Approximate values from a learned model for known or invented materials (not simulated directly).

ML-DFT-r2SCAN gives amorphous B63Al19Hf18 (remark: a learned potential made the glass) a density ρ of 7.19 g/cm³.